Estimated by a model fitted to DFT

formula  method  remark  result
orthorhombic Ag3Sn(001)/tetragonal HfH2(101)  ML-r2SCAN+rVV10  -  work of separation (WoS) 1.72 J m-2
TiAl(101) deposited on rhombohedral MoB2-type MoB2(10−14)  ML-r2SCAN+rVV10  this method has passed no lab check, and failed one on pairs that react  interfacial cleavage energy 3.83 J m-2
I4/mcm V5Si3(100) on Fm-3m Co(100)  ML-r2SCAN+rVV10  -  work of separation (WoS) 4.62 J m-2
orthorhombic CaZrO3(100)/hexagonal WS2(0001)  ML-r2SCAN+rVV10  -  work of separation (WoS) 0.4 J m-2